Rb3Cd3Tc2Br17 datasheet
ML-estimated enthalpy of formation (typ.): -1.10 eV/atom